# A fitted model's guesses for possibly hypothetical materials (not simulated directly)

Within ML-r2SCAN+rVV10, PdCu2Sb2 (C2/m) is found to have a predicted band gap of 0.00 eV.
Hf2Mn4RhS7 (P42/mnm) was studied in ML-r²SCAN, where its predicted band gap equals 0.00 eV.
Within ML-r²SCAN, NbV3O10 (P4) is found to have a predicted band gap of 1.63 eV.
Tl2Co3V8 (C2/m) was studied in ML-r2SCAN+U, where its predicted band gap equals 0.00 eV.
CaIrPdIn2 (P4/nmm) was studied in ML-r²SCAN, where its predicted band gap equals 0.00 eV.
Within ML-r²SCAN, Hf3C2P (P63/mmc) is found to have a predicted band gap of 0.00 eV.
Within ML-r²SCAN, Mo2ZnP3 (C2/m) is found to have a predicted band gap of 0.00 eV.
Within ML-r²SCAN, Zr3Co2V (P4/mmm) is found to have a predicted band gap of 0.00 eV.
Within ML-r²SCAN, Mg5SiRh6 (Immm) is found to have a predicted band gap of 0.00 eV.
ZrTaPd (P4/nmm) was studied in ML-r²SCAN, where its predicted band gap equals 0.00 eV.
Au2InTe3 (Cc) was studied in ML-r2SCAN+rVV10, where its predicted band gap equals 0.00 eV.
Within ML-r2SCAN+U, TaZnMoO6 (P-31c) is found to have a predicted band gap of 1.35 eV.
Within ML-r²SCAN, Zn4O3 (Pm-3m) is found to have a predicted band gap of 0.00 eV.
Within ML-r2SCAN+rVV10, Na4HgAs2 (R-3m) is found to have a predicted band gap of 0.95 eV.
Co2In (P-3m1) was studied in ML-r²SCAN, where its predicted band gap equals 0.00 eV.
Within ML-r²SCAN, BaLa5In3 (P-62m) is found to have a predicted band gap of 0.00 eV.